Surrogate-model predictions

Crystal; Symmetry; Case; Theory; Remark; Result
rutile SnO2; P42/mnm; Sb on Sn's site next to interstitial vanadium (V, which isn't a vacancy); ML-estimated HSE06; -; association energy (> 0 is attractive) for (Sb_{Sn}-vanadium_{i})⁰ from Sb_{Sn}⁺¹ + vanadium_{i}⁰ + e⁻ 0.17 eV
wurtzite GaN; P63mc; Ba on Ga's site next to interstitial Li; estimated HSE06; -; association energy (> 0 is attractive) for (Ba_{Ga}-Li_{i})⁰ from Ba_{Ga}⁻¹ + Li_{i}⁺¹ 0.78 eV
LiTaO3; #161; Y_{i} diffusion, rhombohedral, charge state +3; ML-estimated r2SCAN; -; migration barrier 2.77 eV
4H-SiC; P63mc; Cr on Si's site next to Ti on Si's site; ML-HSE06; -; association energy (> 0 is attractive) for (Cr_{Si}-Ti_{Si})⁻¹ from Cr_{Si}⁻¹ + Ti_{Si}⁰ 0.24 eV
wurtzite AlN; P63mc; interstitial Al next to interstitial C; ML-predicted HSE06; -; association energy (> 0 is attractive) for (Al_{i}-C_{i})⁺⁵ from Al_{i}⁺³ + C_{i}⁺² -2.3 eV
α-quartz SiO2; P3221; interstitial K next to interstitial vanadium (V, which isn't a vacancy); ML-estimated HSE06; -; association energy (> 0 is attractive) for (K_{i}-vanadium_{i})⁺¹ from K_{i}⁺¹ + vanadium_{i}⁰ 0.51 eV
zinc-blende GaSb; -; bromine replacing antimony adjacent to fluorine replacing antimony; ML-estimated HSE06; -; association energy (> 0 is attractive) for (Br_{Sb}-F_{Sb})⁰ from Br_{Sb}⁰ + F_{Sb}⁰ 1.03 eV
2H-WSe2; -; carbon replacing selenium adjacent to carbon replacing selenium; ML-estimated HSE06; -; association energy (> 0 is attractive) for EF at the CBM -0.29 eV
zinc-blende BAs; -; sodium replacing boron adjacent to sulfur replacing arsenic; surrogate HSE06; -; association energy (> 0 is attractive) for (Na_{B}-S_{As})⁰ from Na_{B}⁻¹ + S_{As}⁺¹ 1.79 eV
diamond cubic Si; Fd-3m; Sb on Si's site next to interstitial Cr; surrogate HSE06; -; association energy (> 0 is attractive) for neutral pair from neutral constituents 0.08 eV
bixbyite In2O3; Ia-3; S on O's site next to interstitial Cr; estimated HSE06; -; association energy (> 0 is attractive) for (S_{O}-Cr_{i})⁰ from S_{O}⁰ + Cr_{i}⁰ 0.28 eV
zinc-blende InP; -; chlorine replacing phosphorus adjacent to hafnium replacing indium; ML-estimated HSE06; -; association energy (> 0 is attractive) for (Cl_{P}-Hf_{In})⁺³ from Cl_{P}⁺² + Hf_{In}⁺¹ -0.71 eV
monoclinic HfO2; #14; beryllium replacing hafnium adjacent to yttrium replacing hafnium; ML-estimated HSE06; shallow levels aren't counted; (-1/0) defect level above the top of the valence band 0.98 eV
wurtzite BeO; P63mc; Ge on Be's site next to Hf on Be's site; ML-predicted HSE06; -; association energy (> 0 is attractive) for EF at midgap -0.23 eV
HfZrO4; Pc; Be on Zr's site next to Fe on Hf's site, an ordered alloy; surrogate HSE06; -; association energy (> 0 is attractive) for (Be_{Zr}-Fe_{Hf})⁺¹ from Be_{Zr}⁺¹ + Fe_{Hf}⁰ 0.8 eV
TaC; #225; diffusion of the Sr_{C}-v_{C} complex, rock-salt; ML-predicted r2SCAN; -; migration barrier 3.96 eV
beta-Si3N4; -; titanium replacing silicon adjacent to an interstitial sodium atom; ML-estimated HSE06; -; association energy (> 0 is attractive) for (Ti_{Si}-Na_{i})⁻¹ from Ti_{Si}⁻¹ + Na_{i}⁰ 1.6 eV
diamond-cubic Ge; #227; interstitial nitrogen atom adjacent to an interstitial vanadium atom; estimated HSE06; -; association energy (> 0 is attractive) for EF at the CBM 1.7 eV
C; #227; oxygen at a substitutional site adjacent to a carbon interstitial; estimated HSE06; shallow levels aren't counted; (+1/+2) defect level above the top of the valence band 0.31 eV
sinoite (Si2N2O); -; fluorine replacing oxygen adjacent to an interstitial nickel atom; ML-estimated HSE06; -; association energy (> 0 is attractive) for (F_{O}-Ni_{i})⁺² from F_{O}⁺¹ + Ni_{i}⁺¹ -0.93 eV
ZnTe; F-43m; Si migration by the vacancy mechanism, zinc-blende, on Zn's site, paired with a vacancy of Zn, charge 0; ML-r2SCAN; -; migration barrier 1.84 eV
ZrSiO4; I41/amd; Cl on O's site next to interstitial F; ML-predicted HSE06; -; association energy (> 0 is attractive) for neutral pair from neutral constituents 5.44 eV
zinc-blende ZnS; F-43m; F on S's site next to Sn on Zn's site; ML-predicted HSE06; -; association energy (> 0 is attractive) for (F_{S}-Sn_{Zn})⁺¹ from F_{S}⁺¹ + Sn_{Zn}⁰ 1.26 eV
InGaZnO4; #10; gallium-on-indium antisite defect adjacent to an indium vacancy defect, chemically ordered alloy; estimated HSE06; -; association energy (> 0 is attractive) for neutral pair from neutral constituents 0.24 eV